Surrogate-model predictions

ML-estimated HSE06 gives Al on Hf's site next to W on Zr's site in HfZrO4 (Pc) (an ordered alloy) (remark: shallow levels aren't counted) a +1/0 charge-state transition energy above the VBM of 3.42 eV.
ML-estimated HSE06 gives the first-neighbour pair formed by As occupying one La site and substitutional N on the O site in hexagonal La2O3 (remark: shallow levels aren't counted) a position of the +1/-1 level above the VBM of 2.86 eV.
estimated HSE06 predicts that Si substituting for O paired with an extra O atom between lattice sites at nearest-neighbour distance in polar orthorhombic HfO2 (remark: shallow levels aren't counted) has a ε(-2/-4) above the valence band maximum of 4.01 eV.
estimated HSE06 gives substitutional arsenic on the oxygen sublattice next to a Mn_i interstitial in beta-Ga2O3 (C2/m) (remark: shallow levels aren't counted) a transition level for +6/+5 relative to the VBM of 0.8 eV.